Properties predicted by machine learning for known or invented materials (not simulated directly).

Crystal, Symmetry, Functional, Result
O9Ra3Ru2Sc, P63/mmc, ML-r²SCAN and HSE06, high-frequency dielectric constant 5.8
F10GeLaO6Rb3Re3, P4/m, ML-DFT (r2SCAN), high-frequency dielectric constant 3.3
C15H17N3O, P-1, ML-DFT (r2SCAN), high-frequency dielectric constant ε∞ (r2SCAN) 2.9
Ac3Se10Si3Sn5V3, P-1, ML-hybrid DFT (HSE06), high-frequency dielectric constant 12
Li10Mg4O9, P42/nmc, ML-DFT (r2SCAN), high-frequency dielectric constant ε∞ (r2SCAN) 2.8
GaPo2Rb, C2/c, ML-DFT (r2SCAN), high-frequency dielectric constant ε∞ (r2SCAN) 6.8
GeSe4Zn3, F-43m, ML-hybrid DFT (HSE06), high-frequency dielectric constant 7.6
Au2F8Pb, P21/c, ML-hybrid DFT (HSE06), high-frequency dielectric constant 2.9
ordered Sc0.5Ga0.5N, Pmn21, ML-hybrid DFT (HSE06), high-frequency dielectric constant 5.9
ordered Ba3Hf0.5Zr0.5F10, Cmcm, ML-DFT (r2SCAN), high-frequency dielectric constant 2.4
AsO4Ta, P63/m, ML-hybrid DFT (HSE06), high-frequency dielectric constant 3.8
Ba2NiO6Ti, C2/m, ML-r²SCANh, high-frequency dielectric constant 5.9